Learned estimates of DFT results for real and hypothetical materials (not simulated directly)

a Ca (111) coating on Nb-ended NbB₂ (0001) was studied in ML-r²SCAN+rVV10 (remark: this method failed a lab check), where its reversible work per unit area to separate the interface into two free surfaces equals 2.32 J/m^2.

CoCu₂O₂S₂Sr₂ (I4/mmm, No. 139) was studied in ML-GW (G0W0@r²SCAN), where its predicted energy band gap equals 2.00 eV.

Within ML-r²SCAN with HSE06 band edges, N substituting for S in AgGaMg₂S₄ (I-42m, No. 121) (remark: further charges may be stable) is found to have an E(0/1-) - E_VBM of 1.02 eV.

Within ML-r²SCAN+rVV10 with HSE06 band edges, O substituting for As in Al₂As₃In (Cc, No. 9) (in the growth limit that most favours this defect) (remark: further charges may be stable) is found to have an E_form (EF at midgap) of 2.52 eV.

Within ML-DFT (r2SCAN), Mg3Nb2Cu2 (Pmmm) is found to have a Drude plasma energy ħΩ_p of 4.33 eV.

S migration by the interstitial mechanism in BaS (Fm-3m) (path: the easiest) was studied in ML-HSE06 on a learned potential's paths, where its migration energy barrier equals 0.41 eV.

ScGe/BAs (001) was studied in ML-DFT (r2SCAN), where its interface energy equals 0.23 J/m^2.

TaC (100) [Fm-3m] on top of LaCuOS (102) [P4/nmm] was studied in ML-r²SCAN+rVV10 (remark: this method failed a lab check), where its work per unit area to separate the interface into two free surfaces equals 1.27 J/m^2.

I41/amd TaBO4(100) on Pnma SrY2O4(001) was studied in ML-r²SCAN+rVV10 with HSE06 band edges, where its Ev(TaBO₄) - Ev(SrY₂O₄) equals -0.52 eV.

Within an ML model of a dielectric-dependent hybrid + spin-orbit coupling, Ba0.5Ca0.5Hf0.25Sn0.75O3/YIn0.75Lu0.25O3 on SrZr0.75Ge0.25O3(001) (remark: this method failed a lab check) is found to have an Ec(YIn₀.₇₅Lu₀.₂₅O₃) - Ec(Ba₀.₅Ca₀.₅Hf₀.₂₅Sn₀.₇₅O₃) of 1.04 eV.

diarsenic trioxide (C2, No. 5) was studied in ML-hybrid DFT (HSE06), where its clamped-ion dielectric permittivity ε(∞) equals 3.45.

Within ML-r²SCAN+rVV10, C16H16ClN3O4 (P-1) is found to have a compression modulus of 14.0 GPa.